Estimated by a model fitted to DFT

According to surrogate r²SCAN+rVV10, HfB2(11-20) (P6/mmm) deposited on Ni5Ge3(110) (C2) has an interface separation energy of 4.09 J m-2.